Rough figures, taken from calculations and perturbed at random.

Question: For C2/m SrBi2O4(100) with a Pca21 ZrO2(110) overlayer, what is the conduction band step from SrBi2O4 to ZrO2 in approximate r2SCAN+rVV10 with HSE06 band edges? Answer: 1.2 eV.
With exchange and correlation described by approximate r2SCAN+rVV10 with HSE06 band edges, the ΦBp for a P42/mnm Ti2N(110)/Fm-3m ZrO2(111) Schottky contact (remark: this method failed a lab check: a barrier's change between two metals on one substrate) is about 3.90 eV.
For YIr/CdZnTe2(110) (remark: this method failed its lab check), approximate r2SCAN with HSE06 band edges gives the ΦBn as 0.2 eV.
In this work, the conduction band step from HfSeS to Bi2Te2Se for a Bi2Te2Se/HfSeS van der Waals heterostructure at the approximate r2SCAN+rVV10 with HSE06 band edges level is about -0.53 eV.
The predicted barrier to long-range migration in three dimensions for W hopping between interstitial positions in zincblende boron nitride (q=+2), using approximate r2SCAN, is 2.2 eV.
In this work, the binding energy for neutral defects (isolated defects minus complex) for a pair made of interstitial F and a S-on-N substitution in wurtzite gallium(III) nitride (remark: F_i can rearrange into a lower defect) at the approximate HSE06 level is 2.8 eV.
